Surrogate-model predictions

{"compound": "Ccce AuSn4(010) on Fm-3m GeTe(100)", "method": "ML-r2SCAN+rVV10", "remark": "this method failed a lab check: work of separation", "ideal work of separation (W_sep) [J/m2]": 0.56}
{"compound": "Ta (110)/O-terminated PtCoO2 (01−11)", "method": "ML-r2SCAN+rVV10", "remark": "this method has passed no lab check, and failed one on pairs that react", "separation work [J/m2]": 4.49}
{"compound": "Im-3m K(100) on Fd-3m ZrW2(110)", "method": "ML-r2SCAN+rVV10", "ideal work of separation (W_sep) [J/m2]": 1.12}
{"compound": "Sb (0001)/CaWO4 (112)", "method": "ML-r2SCAN+rVV10", "remark": "this method failed a lab check: a work of adhesion's change between two substrates", "separation work [J/m2]": 0.33}
{"compound": "Ta2N (10-10)/PrHg (111) stack", "method": "ML-r2SCAN+rVV10", "ideal work of separation (W_sep) [J/m2]": 2.74}
{"compound": "Te2SO7 (010)/RbLaSe2 (10-14) stack", "method": "ML-r2SCAN+rVV10", "ideal work of separation (W_sep) [J/m2]": 0.23}
{"compound": "Ga (010)/HfSi (111)", "method": "ML-r2SCAN+rVV10", "remark": "this method has passed no lab check, and failed one on pairs that react", "separation work [J/m2]": 2.26}
{"compound": "Al (001)/NbSi2 (11−21)", "method": "ML-r2SCAN+rVV10", "remark": "this method has passed no lab check, and failed one on pairs that react", "separation work [J/m2]": 2.58}
{"compound": "CaO2H2 (0001)/Ba2PCl (0001) stack", "method": "ML-r2SCAN+rVV10", "ideal work of separation (W_sep) [J/m2]": 0.17}
{"compound": "Fm-3m HfN(100) on F-43m TiPtSn(110)", "method": "ML-r2SCAN+rVV10", "remark": "this method failed a lab check: work of separation", "ideal work of separation (W_sep) [J/m2]": 2.38}
{"compound": "ZrRh3 (100)/Cu3Au (110) stack", "method": "ML-r2SCAN+rVV10", "ideal work of separation (W_sep) [J/m2]": 3.87}
{"compound": "LiH (100)/BaZnOS (010) stack", "method": "ML-r2SCAN+rVV10", "ideal work of separation (W_sep) [J/m2]": 0.29}
{"compound": "P63/mcm Nb5N6(0001) on F-43m ZrCoBi(100)", "method": "ML-r2SCAN+rVV10", "remark": "this method failed a lab check: work of separation", "ideal work of separation (W_sep) [J/m2]": 2.08}
{"compound": "Fm-3m Co2MnGe(110) on Im-3m Nb(111)", "method": "ML-r2SCAN+rVV10", "ideal work of separation (W_sep) [J/m2]": 4.17}
{"compound": "P6/mmm ZrB2(10-11) on P63/mcm Ta5N6(0001)", "method": "ML-r2SCAN+rVV10", "ideal work of separation (W_sep) [J/m2]": 3.14}
{"compound": "P63/mmc Hf3Al3C5(0001) on R-3m NaErS2(0001)", "method": "ML-r2SCAN+rVV10", "remark": "this method failed a lab check: work of separation", "ideal work of separation (W_sep) [J/m2]": 0.83}